Ba0.5Sr0.5TiO3/NaSbO3 on KTaO3(001) / an ML model of a dielectric-dependent hybrid+SOC (remark: this method failed a lab check) / hole barrier from the first layer into the second: 0.87 eV
amorphous Nb54Ta46 oxynitride with 47% N / ML-DFT (r2SCAN) (remark: a learned potential made the glass) / static dielectric constant: 28.2
Hf2Cu on AlN(0001) / ML-r²SCAN with HSE06 band edges (remark: this method failed a lab check) / electron barrier: 2.92 eV
Li3Gd21In8O45 (R3m, rhombohedral) / ML-HSE06, on the structure from r²SCAN / electronic permittivity in HSE06: 3.69
Rb3Nb2HgF9 (P-3m1, trigonal) / ML-DFT (r2SCAN) / formation energy: -2.89 eV per atom
SrY2S4 (Cmcm) / ML-r²SCAN+rVV10 / bulk modulus: 68 GPa
SrIn2O4 (Pnma), (100) surface, from the bulk band edges / ML-DFT (r2SCAN) / ionization energy: 4.65 eV
amorphous SiO2/HfO2 stack with a layer of neodymium oxide at a cation areal density of 10.9×10¹⁴ cm⁻² / ML-DFT (r2SCAN) (remark: a learned potential made the glass; this method failed a lab check; the HfO2 is largely crystalline) / threshold shift: -0.574 V
Zr26Si13.4O24.2N36.4 glass / ML-DFT (r2SCAN) (remark: a learned potential made the glass) / static dielectric constant: 21.9
interface of K0.5Na0.5Ta0.75Nb0.25O3 with CaTiO3, pseudomorphic on CaHfO3(001) / an ML model of a dielectric-dependent hybrid+SOC (remark: this method failed a lab check) / hole barrier from the first layer into the second: -0.11 eV
Pnma MoO3(100) on Cm B4C(010), fit 2 / ML-r²SCAN+rVV10 (remark: this method failed a lab check) / work of separation: 2.31 J/m²
Zr (P63/mmc, hexagonal), dilute Hf dopant / ML-DFT (r2SCAN) / heat of solution from its element: 0.12 eV
Si-B-Zr-O glass (cation ratio Si:B:Zr = 72:19:9) / ML-r²SCAN with HSE06's shift (remark: a learned potential made the glass; this method failed a lab check) / estimated Tauc gap: 6.32 eV
Na4ZnCdSe3S3 (Cm, monoclinic) / ML-DFT (r2SCAN) / electronic permittivity: 5.02
Pt(100)/1L-BiOCl / ML-r²SCAN+rVV10 / unrelaxed work of separation: 0.65 J/m²
monolayer ZrSe2 on As(0001) / ML-r²SCAN+rVV10 / unrelaxed work of separation: 0.30 J/m²